Estimates, from a fitted model

# ML-estimated enthalpy of formation [eV/atom]; ML-estimated bulk modulus [GPa]
Pd$_5$Cu$_2$ -0.08 176
MnInIr2 -0.31 210
Tl$_3$LiF$_{10}$ -2.05 44.9
Tl3Si3AgTe8 -0.26 23.0
Zr$_2$TaO$_6$ -3.50 198
EuI$_3$ -1.50 17.0
CsTe$_4$Br -0.54 14.4
HoK$_2$Ge$_4$N$_7$ -0.63 122
TiC$_{0.14}$N$_{0.7392}$O$_{0.0308}$ -1.71 283
CeC -0.47 88
As$_2$ZrO$_7$ -2.16 74
ErMn6N5 -0.70 143
KS$_2$ -0.80 16.0
CeO$_5$ -1.98 42.7
Se2Al -0.86 22.5
Ba6As4PdO17 -2.40 64
CdAg2I4 -0.52 12.9
Bi$_2$Se$_{2.09}$Te$_{0.91}$ -0.25 41.9
Cs$_3$As$_4$F$_{15}$ -2.46 10.6
K$_{0.5}$Cs$_{0.5}$Cl -2.28 17.1
PbCuBr$_4$ -0.73 16.3
RuBr$_4$ -0.39 11.8
ScSi$_3$ -0.39 102
SbBrO -1.13 25.0